Estimated by a model fitted to DFT

A vacancy of Te next to interstitial F in zinc-blende CdTe was studied in ML-predicted HSE06 (remark: shallow levels aren't counted), where its transition level above valence band (+1/-1) equals 1.36 eV. Within ML-HSE06, a complex of a carbon atom occupying an oxygen site and lutetium replacing a zirconium atom in monoclinic ZrO2 (space group P21/c) (remark: shallow levels aren't counted) is found to have a ε(+3/+2) above the valence band maximum of 2.88 eV. Within ML-predicted HSE06, a nearest-neighbor pair of interstitial H and interstitial Fe in wurtzite GaN (space group P63mc) (remark: shallow levels aren't counted) is found to have a ε(+2/+1) − E_V of 1.78 eV. Within ML-HSE06, Ba on Ga's site next to interstitial Mn in beta-Ga2O3 (remark: shallow levels aren't counted) is found to have a ε(0/-1) − E_V of 4.03 eV. The Ta_Hf-Ti_Hf pair in o-HfO2 (space group Pca21) was studied in surrogate HSE06 (remark: shallow levels aren't counted), where its +2/+1 charge-state transition energy above the VBM equals 0.38 eV. Within ML-predicted HSE06, a B atom occupying a Zn site paired with Fe on the Zn site in wurtzite ZnO (space group P63mc) (remark: shallow levels aren't counted) is found to have a +2/+1 charge-state transition energy above the VBM of 1.34 eV. The P_Si-Se_N pair in β-Si3N4 was studied in ML-predicted HSE06 (remark: shallow levels aren't counted), where its thermodynamic charge transition level (+2/0) from the valence band equals 2.66 eV. Within ML-estimated HSE06, the nearest-neighbour configuration of As at a site normally held by N and As on the N sublattice in wurtzite AlN (remark: shallow levels aren't counted) is found to have a transition level for +3/+2 relative to the VBM of 0.29 eV.